Estimates, from a fitted model

# ML-estimated volume per atom [Å³]; ML-estimated temperature of fusion [K]
Rb$_3$SiRhF$_{10}$ is 15.92, 848
ordered In$_2$Se$_{0.75}$S$_{2.25}$ is 24.9, 1211
PrHSeO5 is 12.75, 1070
Pr$_3$Pb$_{0.3}$Sn$_{0.7}$Br$_{0.9}$O$_{0.05}$ is 30.5, 1499
Ag$_5$Ta$_5$Rb$_6$Se$_{12}$S$_6$ is 27.5, 1066
HfTl2O3 (P21/m) is 18.13, 1274
AsSO$_2$F$_5$ is 14.95, 296
sodium cadmium bromide Na$_3$CdBr (R$\bar{3}$m) is 31.0, 677
FeTl$_2$S$_2$O$_{14}$H$_{12}$ is 11.06, 564
Ir-W-Ta compound Ir$_3$W$_{0.7}$Ta$_{0.3}$ is 14.52, 2746
MoP$_2$CCl$_{12}$ is 26.6, 344
Te$_{0.7}$Se$_{0.3}$ is 31.0, 654
Sm$_2$K$_2$B$_2$O$_7$ is 14.27, 1503
TlP$_3$PbO$_6$ is 15.81, 930
LuSnPd3 is 17.60, 1576
magnesium titanium iodide MgTi$_2$I$_4$ (Fd$\bar{3}$m) is 30.6, 1113
Pb-Ni compound Pb$_2$Ni is 21.4, 797
Re$_4$AlNaH$_8$O$_{20}$ is 12.20, 664
Sr2GdTaO6 is 14.32, 2598
Cs2KZrF6 is 20.5, 1106
Sr$_{11}$Te$_6$Sb$_{12}$ is 33.5, 1453
Co$_2$P$_3$H$_5$C$_5$N$_2$O$_{12}$ is 12.29, 661
sodium tin fluoride Na$_2$SnF$_6$ is 14.23, 980
WTl$_2$SeS$_4$ is 26.5, 818